Surrogate-model predictions

monoclinic HfO₂ (space group P2₁/c, no. 14), Fᵢ–Nᵢ complex
functional: estimated hybrid DFT (HSE06)
complex binding energy (Fermi level at the host's own trapped hole's level, energy released on pairing): 0.46 eV